Machine-learning estimates, not calculations

P63/mmc Ti(10-10) on I4/mmm Ba2PbO4(001) by ML-r2SCAN+rVV10 (remark: this method failed a lab check: work of separation) -> work of separation 4.05 J/m²
film of L21 Co₂FeAl(110) on hexagonal WC(101̄0) by ML-r2SCAN+rVV10 -> work of separation 4.66 J/m²
P63/mmc Ta2GaC(0001) on I-42m V3S(101) by ML-r2SCAN+rVV10 -> work of separation 4.29 J/m²
film of hexagonal NiSb(0001) on trigonal CaMg₂As₂(101̄1) by ML-r2SCAN+rVV10 (remark: this method failed a lab check: work of separation) -> work of separation 1.57 J/m²